Surrogate-model predictions

At the surrogate r2SCAN+rVV10 level, Ibam Ba2ZnAs2(010) on Cmc21 Ag2GeS3(110) shows an interfacial work of separation of 1.18 J m⁻².

According to surrogate r2SCAN+rVV10, AuZn (110) with a Pd2Si (10-10) overlayer has an interfacial work of separation of 2.62 J m⁻².

According to surrogate r2SCAN+rVV10, Nb2AlC (0001) with a HfB12 (111) overlayer has an interfacial work of separation of 7.97 J m⁻².

According to surrogate r2SCAN+rVV10, P63/mmc Re(10-10) on I-42d CdSnP2(110) (remark: this method failed a lab check: work of separation) has an interfacial work of separation of 2.86 J m⁻².

At the surrogate r2SCAN+rVV10 level, Ti3AlC2 (0001) with a NdPt2 (110) overlayer shows an interfacial work of separation of 4.13 J m⁻².

At the surrogate r2SCAN+rVV10 level, Cu2O (111) with a WB2 (0001) overlayer (remark: this method failed a lab check: work of separation) shows an interfacial work of separation of 3.76 J m⁻².

At the surrogate r2SCAN+rVV10 level, CaMg2As2 (0001) with a Mg2Ge (111) overlayer shows an interfacial work of separation of 1.56 J m⁻².

At the surrogate r2SCAN+rVV10 level, Ti6O (0001) with a Tc (10-11) overlayer shows an interfacial work of separation of 5.76 J m⁻².

At the surrogate r2SCAN+rVV10 level, HfW2 (110) with an AlB2 (0001) overlayer shows an interfacial work of separation of 4.91 J m⁻².

At the surrogate r2SCAN+rVV10 level, Pt2Si (112) with a Ru2B3 (10-12) overlayer shows an interfacial work of separation of 3.25 J m⁻².

At the surrogate r2SCAN+rVV10 level, Y2C3 (110) with a Co2MnGa (110) overlayer shows an interfacial work of separation of 2.74 J m⁻².

At the surrogate r2SCAN+rVV10 level, a CoAl (110)/Si-ended La2SiO5 (010) (X1 oxyorthosilicate type) stack (remark: this method failed a lab check: a work of adhesion's change between two substrates) shows an interfacial work of separation of 0.9 J m⁻².

According to surrogate r2SCAN+rVV10, Pb(001) on TiO2(110) (brookite structure) (remark: this method failed a lab check: a work of adhesion's change between two substrates) has an interfacial work of separation of 0.45 J m⁻².

At the surrogate r2SCAN+rVV10 level, Mo (100) with a LaTe (100) overlayer shows an interfacial work of separation of 2.55 J m⁻².

At the surrogate r2SCAN+rVV10 level, CaMg2N2 (10-11) with an YZn (100) overlayer (remark: this method failed a lab check: work of separation) shows an interfacial work of separation of 1.64 J m⁻².

At the surrogate r2SCAN+rVV10 level, P4/mcc NbTe4(100) on Pnma Ni3B(001) shows an interfacial work of separation of 1.82 J m⁻².